# A fitted model's guesses for possibly hypothetical materials

A lanthanum-on-mercury substitution (La_Hg) in ordered Hg0.75Cd0.25S (I-42m) was studied in ML-r²SCAN+rVV10 with HSE06 band edges (remark: further charges may be stable), where its ε(+1/0) − Ev equals 0.80 eV.

non-crystalline Si0.8Y0.2O1.2N0.467 was studied in ML-r²SCAN (remark: a learned potential made the glass), where its total dielectric constant (electronic + ionic) equals 8.0.